## orthorhombic Zr-Ni compound ZrNi(100) surface in Cmcm
ML-r²SCAN results
surface formation energy: 2.0 J/m²

## Zn2AlSbSe2 in Imm2
ML-r²SCAN results
bulk modulus: 58 GPa

## Pt(001) on WO3(−101) (monoclinic tungsten trioxide structure)
ML-r²SCAN+rVV10 results
remark: this method failed a lab check
interface separation energy: 0.6 J/m²

## orthorhombic Rb₂ZnGeS₄(010) surface in Pmn2₁
ML-r²SCAN+rVV10 results
surface formation energy: 0.3 J/m²

## non-crystalline Ga₀.₈Zr₀.₂Ox
ML-r²SCAN+rVV10 results
remark: a learned potential made the glass
formation energy: -2.4 eV/atom

## PbMg6Pt7F42 in P1
ML-r²SCAN0 results
formation enthalpy: -2.4 eV/atom

## monoclinic technetium silicide (Tc₅Si) in C2/m, (201) surface
ML-r²SCAN results
E_vac − EF: 4.6 eV

## orthorhombic titanium nickel nitride (Ti₄NiN₂) in Cmcm
ML-r²SCAN results
free-carrier plasma frequency: 3.1 eV